These notes report only estimates from a machine-learned model of what the named methods would give, not calculations or measurements. Some random noise has been added.

When one Ga atom in place of a host Si atom placed at the ErS-on-Si(111) interface (remark: an idealized interface) is treated with surrogate r2SCAN, the segregation energy (minimum dopant energy over interface sites minus its energy within the semiconductor) is -0.6 eV.
The surrogate HSE06 number for the binding energy (drop in energy from two distant neutral defects to one neutral pair) of the first-neighbour pair formed by a single Te vacancy and the Mo-on-Cd substitution in zinc-blende CdTe is 0.10 eV.
For one Ta atom in an interstitial position as a nearest neighbour of Ti at an interstitial site in SnO, the neutral-state binding energy expected from surrogate HSE06 is -0.7 eV.
Here the binding energy for Hf substituting for Si paired with Se on the Si sublattice at nearest-neighbour distance in Si (Fd-3m) (remark: all defects neutral) is given by surrogate HSE06 as 1.79 eV.
Question: For Se substituting for Si directly beside one Mo atom in place of a host Si atom in Si, what is the pair stabilization energy (energy saved by combining two neutral defects into a neutral complex) in surrogate HSE06? Answer: 2.23 eV.
The surrogate HSE06 data give the overall cluster binding energy (all species neutral, positive when more stable than the fully separated parts) for a vacancy with one Te and two As on neighbouring lattice sites in Ge (Fd-3m) as 5.4 eV.
Next is Nb occupying one Si site and Mn on the Si sublattice on neighbouring sites in Si (Fd-3m), where surrogate HSE06 puts the defect binding energy (pair and separate parts all uncharged, positive means bound) at about 2.6 eV.
If you need the pairwise binding energy for La2O3 containing the Zr interstitial and an extra O atom between lattice sites as nearest neighbours (remark: all defects neutral), surrogate HSE06 gives 4.2 eV.
For one Mg atom in place of a host Si atom directly beside a single Al interstitial in silicon (remark: all defects neutral), the pairwise binding energy expected from surrogate HSE06 is 2.39 eV.
If you need the interfacial segregation energy for an interface between La4Rh3 and Si(111) containing one Al atom in an interstitial position (remark: an idealized interface), surrogate r2SCAN gives about -2.8 eV.
The surrogate HSE06 prediction for the binding energy (drop in energy from two distant neutral defects to one neutral pair) of SiGe containing one Li atom in place of a host Ge atom and Cu occupying one Si site as nearest neighbours is 1.6 eV.
